Machine-learning estimates, not calculations

ML-r2SCAN+rVV10 predicts that a P6_3/mmc PdTe (10-10)/Fm-3m GeTe (110) junction (remark: this method failed a lab check: work of separation) has a work of separation of 0.83 J/m². ML-r2SCAN+rVV10 gives a P-6m2 WC (10-10)/Pm-3m ZrRu (110) junction a work of separation of 4.91 J/m². ML-r2SCAN+rVV10 predicts that P4/nmm LiOH(001) on R-3c AlF3(01-12) has a work of separation of 0.19 J/m². ML-r2SCAN+rVV10 predicts that a P6_3/mmc Ti2GaN (0001)/P2_1/m ZrSe3 (001) junction (remark: this method failed a lab check: work of separation) has a work of separation of 3.13 J/m². ML-r2SCAN+rVV10 gives a Pnma BaI2 (001)/Fm-3m BaS (100) junction a work of separation of 0.38 J/m². ML-r2SCAN+rVV10 gives an I4/mmm TiGa3 (112)/Pna2_1 MgSiN2 (010) junction (remark: this method failed a lab check: work of separation) a work of separation of 2.02 J/m². ML-r2SCAN+rVV10 predicts that a Pm-3m HoTl (110)/Fdd2 Y3Ge5 (001) junction has a work of separation of 1.84 J/m². ML-r2SCAN+rVV10 gives P63/mmc Co(10-10) on R-3m AgScO2(01-12) (remark: this method failed a lab check: work of separation) a work of separation of 1.52 J/m².